Surrogate-model predictions

| compound | case | theory | result |
|---|---|---|---|
| 4H-SiC | substitutional Cl on the Si site in the first coordination shell of a single Se atom replacing Si | estimated HSE06 | association energy for Cl_Si(+1) + Se_Si(+2) → Cl_Si–Se_Si(+3) -0.06 eV |
| rutile GeO2 | Sb replacing a Ge atom beside Br at an O site | ML-HSE06 | neutral binding energy -0.62 eV |